| Formula | Functional | Remark | low-frequency dielectric constant |
|---|---|---|---|
| melt-quenched amorphous yttrium strontium lanthanum oxide (Sr/(Y+Sr+La) = 0.23, La/(Y+Sr+La) = 0.08) | ML-r2SCAN meta-GGA | a learned potential made the glass | 17.3 |
| melt-quenched amorphous La–N–H (77 at.% La, 14 at.% N and 9 at.% H, 2.243 g/cc) | ML-r2SCAN meta-GGA | a learned potential made the glass | 18.0 |
| amorphous Ti55Al22La15Hf8 oxide | ML-r2SCAN meta-GGA | a learned potential made the glass | 22.5 |
| amorphous In47P38Cu15 oxide | ML-r2SCAN meta-GGA | a learned potential made the glass | 10.4 |
| melt-quenched amorphous zirconium yttrium zinc oxide (Y/(Zr+Y+Zn) = 0.26, Zn/(Zr+Y+Zn) = 0.05) | ML-r2SCAN meta-GGA | a learned potential made the glass | 22.4 |
| melt-quenched amorphous In–Si–Sb–S (26 at.% In, 15 at.% Si, 17 at.% Sb and 42 at.% S) | ML-r2SCAN meta-GGA | a learned potential made the glass | 21.6 |
| melt-quenched amorphous La–Sb–Te (26 at.% La, 13 at.% Sb and 61 at.% Te) | ML-r2SCAN meta-GGA | a learned potential made the glass | 28.9 |
| melt-quenched amorphous silicon calcium titanium oxide (Ca/(Si+Ca+Ti) = 0.29, Ti/(Si+Ca+Ti) = 0.11) | ML-r2SCAN meta-GGA | a learned potential made the glass | 7.8 |